Throughout this document, values are a machine-learned model's estimates of what the named functional would produce, not calculations or measurements. Some random noise has been added.

The predicted relaxed adhesion energy (work per area to split the interface, minimized over which surface keeps the impurity) for NiAl(110) on molybdenum disilicide-type MoSi2(001) with 13.0 atoms/nm² of C between them (remark: this method has passed no lab check, and failed one on pairs that react), using ML-estimated r2SCAN+rVV10, is 1.3 J/m2.
When a pair of adjacent defects in Si (Fd-3m) comprising an extra Fe atom between lattice sites and the O-on-Si substitution is treated with ML-estimated HSE06, the neutral-pair binding energy is 2.30 eV.
The relaxed work of separation (impurity left on the energetically preferred surface) that ML-estimated r2SCAN+rVV10 assigns to the W(110)/rock salt-type HfC(001) stack with 10.5 atoms/nm² of C between the layers (remark: this method has passed no lab check, and failed one on pairs that react) is 2.96 J/m2.
Estimated neutral-interstitial binding energy for a single Ag interstitial trapped by a vacancy whose nearest neighbours include four Si in Ge (Fd-3m) (ML-estimated HSE06): about 3.52 eV.
Question: For an overlayer of Co(0001) on Sn-ended SrSnO3(010) (orthorhombic perovskite structure) with 10.2 atoms of Ti per square nanometre at the buried interface (remark: this method failed a lab check: a work of adhesion's change between two substrates), what is the relaxed interfacial work of separation in ML-estimated r2SCAN+rVV10? Answer: 3.2 J/m2.
Checked the ML-estimated r2SCAN bulk-to-interface segregation energy for interstitial Fe in the interfacial region of LaSn3/Si(001) (remark: an idealized interface) and got about -2.3 eV.
For a system consisting of the Te-on-Si substitution at the junction of PdSn3 (relaxed from COD 1536193) and Si(001) (remark: an idealized interface), the ML-estimated r2SCAN segregation energy per atom (most stable interface position minus a position inside the semiconductor) is -2.17 eV.
For the Fe interstitial and Zr occupying one Sc site side by side in bixbyite Sc2O3, we find the ML-estimated HSE06 neutral binding energy (referenced to the two isolated neutral defects, positive if pairing is favoured) to be -0.4 eV.
What does ML-estimated r2SCAN+rVV10 give for the relaxed film-substrate work of separation of the Pd(111)/Y2SiO5(001) (X2 oxyorthosilicate structure) interface with N at a dose of 8.3e14 cm^-2 (remark: this method failed a lab check: a work of adhesion's change between two substrates)? 0.5 J/m².
For the nearest-neighbour configuration of Hf substituting for Si and a single Cr interstitial in Si3N4 (P63/m) (remark: all defects neutral), the ML-estimated HSE06 pair binding energy is 0.7 eV.
